{"compound": "Ir₅CoGe₂", "space_group": "I4/mcm, tetragonal", "system": "(101) facet", "method": "ML-r²SCAN", "specific surface energy [J m-2]": 1.87}
{"compound": "ZrAg₂", "space_group": "I4/mmm, tetragonal", "system": "(100) facet", "method": "ML-r²SCAN", "specific surface energy [J m-2]": 1.69}
{"compound": "Zn₂Sn", "space_group": "Cmcm, orthorhombic", "system": "(001) facet", "method": "ML-r²SCAN", "specific surface energy [J m-2]": 0.45}
{"compound": "BaMn3S4", "space_group": "P21/m", "system": "(001) surface", "method": "ML-r²SCAN", "specific surface energy [J m-2]": 0.59}